Estimates, from a fitted model

# ML-estimated energy gap [eV]; ML-estimated incompressibility [GPa]; ML-estimated enthalpy of formation from the elements [eV/atom]
La0.96FeS1.5Se1.5: 0.55, 62, -1.4
Ce0.71Sm0.29O1.9: 3.14, 184, -3.8
CdK2PbS4 (space group I-4, no. 82): 2.21, 22.1, -0.9
Hg0.94SeZn0.06: 0.51, 54, -0.25
Al3.8Zn0.2SiC4: 2.45, 179, -0.25
Cs0.95Rb0.05SbCu2: 1.22, 26.4, -0.22
BiBr2.85Cl0.15: 2.59, 14.3, -0.72
Bi2Te4P: 0.28, 34.1, -0.14
FeMnO6Se2: 2.40, 55, -1.3
NaFe(SeO3)2: 2.57, 43.5, -1.3
CsCo0.3Fe1.7Sb2 (space group I4/mmm, no. 139): 0.32, 35.9, -0.25
Eu4Ge3S10: 2.05, 44.1, -1.5
NiAsP: 0.52, 121, -0.36
Sm0.75Lu0.25AsO4 (space group I41/amd): 5.44, 134, -2.7
Ba2In0.3As1.7Se5: 1.60, 30.3, -1.2
CdAgP: 0.51, 79, -0.11
Na2Ir0.94Ru0.06O3: 0.43, 89, -1.4
La3Y3GeSe9S: 1.57, 65, -2.0
Cs2Nd4Cu4Se9: 1.57, 43.4, -1.5
HoAgSe2: 1.80, 56, -1.4
RbTmS1.4Te0.6: 3.07, 42.7, -1.9
LiBi2AgSe4: 0.47, 45.8, -0.47
AgSbCl2O: 2.83, 26.7, -1.0
Ba3PdW2O9: 2.55, 117, -2.7